ML estimates.

We ran ML-DFT-r2SCAN on Co–Fe–Nb glass (63 at.% Co, 26 at.% Fe and 11 at.% Nb) (remark: a learned potential made the glass) and found that its ρ is 8.6 g cm⁻³.

We ran ML-DFT-r2SCAN on Hf3Zr9N8O12 (P2_1) and found that its static dielectric constant κ is 25.

When BaCaRu2O8 (R-3) is calculated with ML-DFT-r2SCAN (remark: without LO-TO splitting), the highest-frequency Γ mode without LO–TO splitting is 851 cm-1.

When Pb11Mg18O40 (C2/m) is calculated with ML-DFT-r2SCAN, the ΔEf is -2.0 eV/atom.

When TlPHS3 (C2/m) (at a temperature of 300 K) is calculated with ML-DFT-r2SCAN, the isotopically pure lattice thermal conductivity is 0.5 W/(m K).

When a (01-13)-oriented MgCd2O3 surface (P-3m1) is calculated with ML-DFT-r2SCAN, the specific surface energy is 1.1 J m⁻².

When P42/mnm SnO2(100) on Pm-3m KMgH3(110) is calculated with ML-r2SCAN+rVV10 with HSE06 band edges, the valence band offset Ev(SnO2) − Ev(KMgH3) is -1.2 eV.

When a neutral vacancy on the O sublattice in Y2GaScO6 (R-3) (O-rich) is calculated with ML-DFT-r2SCAN, the ΔEf is 6.0 eV.